Within ML-r2SCAN with HSE06 band edges, interstitial S in Zn4GeSiS4 [R3m] (in the growth that favours it most) (remark: further charges may be stable) is found to have a formation energy with Fermi level in mid gap of 3.00 eV.
Within ML-r2SCAN+rVV10 with HSE06 band edges, Sm$_\text{Sr}$ in MnSr$_2$Te$_3$ [C2/m] (optimal growth conditions for forming the defect) (remark: further charges may be stable) is found to have a formation energy with Fermi level in mid gap of -0.01 eV.
Within an ML model of the study of a defect (r2SCAN, against HSE06's band edges), As$_\text{Ir}$ in IrPt$_{15}$Se$_{16}$ [Fmmm] (remark: further charges may be stable) is found to have a defect's formation energy in mid-gap, under the growth that favours it of 0.62 eV.
Mg on Al's site in ScAlP2 [I-42d] (in the growth that favours it most) was studied in ML-r2SCAN with HSE06 band edges (remark: further charges may be stable), where its formation energy with Fermi level in mid gap equals 0.82 eV.
Within ML-r2SCAN+rVV10 with HSE06 band edges, Sc$_\text{Sb}$ in ScSbO$_4$ [I$\bar{4}$m2] (optimal growth conditions for forming the defect) (remark: further charges may be stable) is found to have a formation energy with Fermi level in mid gap of 2.31 eV.
Within an ML model of the study of a defect (r2SCAN+rVV10, against HSE06's band edges), S$_\text{i}$ in ordered Ga$_{0.75}$Al$_{0.25}$As [P$\bar{4}$3m] (remark: further charges may be stable) is found to have a defect's formation energy in mid-gap, under the growth that favours it of 2.90 eV.
Va$_\text{Te}$ in HfMg$_2$Te$_4$ [C2/m] (optimal growth conditions for forming the defect) was studied in ML-r2SCAN with HSE06 band edges (remark: further charges may be stable), where its formation energy with Fermi level in mid gap equals 1.04 eV.
Within an ML model of the study of a defect (r2SCAN, against HSE06's band edges), Ge$_\text{S}$ in lithium rhodanide [P2$_1$/m] (remark: further charges may be stable) is found to have a defect's formation energy in mid-gap, under the growth that favours it of 3.65 eV.